Estimates from a network trained on simulations.

We ran ML-r²SCAN on the Na-Zn-Sn-Ag compound Na2Zn4Sn3Ag (P-4m2, #115) and found that its DOS at EF is 0.25 per eV per atom.

We ran ML-r²SCAN on the La-Y-Ni-Sn compound LaYNi4Sn2 (P-6m2, #187) and found that its DOS at EF is 0.67 per eV per atom.

We ran ML-r²SCAN on scandium zirconium nitride (Sc4ZrN4) (I4/m, #87) and found that its DOS at EF is 0.29 per eV per atom.

We ran ML-r²SCAN on the La-Mg-Pt compound LaMg3Pt (P2_1/m, #11) and found that its DOS at EF is 0.47 per eV per atom.